Estimates from a network trained on simulations for materials that may not exist

1. orthorhombic Ru$_{2}$LaSb$_{5}$ (Pmn2$_{1}$): ML-r²SCAN+rVV10 predicted electronic band gap 0.00 eV